Machine-learning estimates, not calculations

Task: estimate the ML-estimated r2SCAN+rVV10 result for aluminum nitride (0001)A deposited on zirconium disulfide (0001).
Answer: work of separation 1.4 J/m²

Q: What does ML-estimated r2SCAN+rVV10 give for Fm-3m Th(111) on P63/mmc NiSb(10-10)?
A: The work of separation is 2.5 J/m².